Properties predicted by machine learning for known or invented materials (not calculations):

Q: What does ML-r²SCAN+U shifted to the HSE06 gap give for FrNa2UCl6 [R3, #146]?
A: The RI (long-wavelength limit) is 1.67.

Task: estimate the ML-r²SCAN+rVV10 shifted to the HSE06 gap result for C28H29ClCuN3O4 [P1, #1].
Answer: RI (long-wavelength limit) 1.76

Task: estimate the ML-r²SCAN+rVV10 shifted to the HSE06 gap result for C10H17N3O4 [P21, #4].
Answer: RI (long-wavelength limit) 1.63

Q: What does ML-r²SCAN+rVV10 shifted to the HSE06 gap give for Na2GePb7Se5S4 [P-1, #2]?
A: The RI (long-wavelength limit) is 3.39.

Task: estimate the ML-r²SCAN+rVV10 shifted to the HSE06 gap result for C8H8N2Se [P21/c].
Answer: RI (long-wavelength limit) 1.88

Task: estimate the ML-r²SCAN shifted to the HSE06 gap result for Ca4CoSnTe2O12 [C2, #5].
Answer: RI (long-wavelength limit) 1.95

Q: What does ML-r²SCAN+U shifted to the HSE06 gap give for Cs2BaNi(PO4)2 [P-3m1, #164]?
A: The RI (long-wavelength limit) is 1.68.

Q: What does ML-r²SCAN shifted to the HSE06 gap give for Th9Sb8As4 [Pm]?
A: The RI (long-wavelength limit) is 4.57.

Task: estimate the ML-r²SCAN+U shifted to the HSE06 gap result for K2MnSnBr6 [R-3, #148].
Answer: RI (long-wavelength limit) 1.97

Task: estimate the ML-r²SCAN shifted to the HSE06 gap result for K2Na2HgSb2 [P42/mbc, #135].
Answer: RI (long-wavelength limit) 2.65

Task: estimate the ML-r²SCAN+U+rVV10 shifted to the HSE06 gap result for TiIBr2 [Amm2, #38].
Answer: RI (long-wavelength limit) 2.13

Task: estimate the ML-r²SCAN+U shifted to the HSE06 gap result for HoBa2O4 [Cm, #8].
Answer: RI (long-wavelength limit) 1.94

Q: What does ML-r²SCAN+rVV10 shifted to the HSE06 gap give for C3H10Cl5Co2O [P-1, #2]?
A: The RI (long-wavelength limit) is 1.64.

Q: What does ML-r²SCAN+rVV10 shifted to the HSE06 gap give for K4SrCa3O6 [R3]?
A: The RI (long-wavelength limit) is 1.74.

Task: estimate the ML-r²SCAN+rVV10 shifted to the HSE06 gap result for BiTeI [P3m1].
Answer: RI (long-wavelength limit) 3.31

Task: estimate the ML-r²SCAN shifted to the HSE06 gap result for YCuS2 [P-421m].
Answer: RI (long-wavelength limit) 2.62

Task: estimate the ML-r²SCAN+rVV10 shifted to the HSE06 gap result for K2NaGa3BP6 [Fmm2, #42].
Answer: RI (long-wavelength limit) 2.73

Task: estimate the ML-r²SCAN shifted to the HSE06 gap result for RbFIrH6 [F-43m].
Answer: RI (long-wavelength limit) 1.68

Task: estimate the ML-r²SCAN+rVV10 shifted to the HSE06 gap result for YMg2PaAs3P [P1, #1].
Answer: RI (long-wavelength limit) 3.56

Task: estimate the ML-r²SCAN shifted to the HSE06 gap result for RaSrCr2O8 [P-6, #174].
Answer: RI (long-wavelength limit) 1.96

Q: What does ML-r²SCAN+U shifted to the HSE06 gap give for CoTe2S5 [Pbcn, #60]?
A: The RI (long-wavelength limit) is 3.40.

Task: estimate the ML-r²SCAN+rVV10 shifted to the HSE06 gap result for Rb12SiHg3Se9 [P3c1, #158].
Answer: RI (long-wavelength limit) 2.10

Q: What does ML-r²SCAN+U shifted to the HSE06 gap give for CsKUF6 [P312]?
A: The RI (long-wavelength limit) is 1.405.

Task: estimate the ML-r²SCAN shifted to the HSE06 gap result for LiAlIn6S11 [P-3, #147].
Answer: RI (long-wavelength limit) 2.57